Estimates from a network trained on simulations (not simulated directly).

InPS4 (I-4), N incorporated on the S sublattice (N(S)) | ML-r²SCAN with HSE06 band edges (remark: further charges may be stable) | transition level above valence band (0/-1) 1.1 eV
germanium(IV) selenide (I-42d), Al incorporated on the Ge sublattice (Al(Ge)) | ML-r²SCAN with HSE06 band edges (remark: further charges may be stable) | transition level above valence band (0/-1) 0.4 eV
SrMg2As2 (P-3m1), Ge on Mg's site | ML-HSE06 (remark: further charges may be stable) | transition level above valence band (0/-1) 1.8 eV
CaZn2O3 (Imm2), native O interstitial (O(i)) | ML-r²SCAN with HSE06 band edges (remark: further charges may be stable) | transition level above valence band (0/-1) 2.1 eV
NaAlGe2O6 (P2_1/c), Al on the Ge site (Al(Ge)) | ML-r²SCAN with HSE06 band edges (remark: further charges may be stable) | transition level above valence band (0/-1) 1.7 eV
NaNO (P2_1/c), Si incorporated on the O sublattice (Si(O)) | ML-r²SCAN with HSE06 band edges (remark: further charges may be stable) | transition level above valence band (0/-1) 3.6 eV
Ba2Ge (Pnma), Ba vacancy (V(Ba)) | ML-HSE06 (remark: further charges may be stable) | transition level above valence band (0/-1) 0.0 eV
Ca3La3Y4C2N7O7 (Pba2), La on the N site (La(N)) | ML-r²SCAN with HSE06 band edges (remark: further charges may be stable) | transition level above valence band (0/-1) 2.6 eV
lithium orthoantimonate (P2/c), Se incorporated on the Sb sublattice (Se(Sb)) | ML-r²SCAN with HSE06 band edges (remark: further charges may be stable) | transition level above valence band (0/-1) 3.6 eV
KHC3O2 (P21/c), Nd on K's site | ML-DD-RSH-CAM (remark: further charges may be stable; 4f levels left out) | transition level above valence band (0/-1) 5.3 eV
InSb2S4F (C2/m), Mg on In's site | ML-HSE06 (remark: further charges may be stable) | transition level above valence band (0/-1) 0.0 eV
silver orthogermanate (P4_2/n), C incorporated on the O sublattice (C(O)) | ML-r²SCAN with HSE06 band edges (remark: further charges may be stable) | transition level above valence band (0/-1) 1.3 eV